Approximate values from a learned model for known or invented materials (not first-principles results)

ML-r2SCAN predicts that Y6Ru2Ga [Immm] has a plasma frequency of 1.65 eV.
ML-r2SCAN predicts that TbHf3Al3Zn2Sn2 [Pmmm, No. 47] has a plasma frequency of 4.17 eV.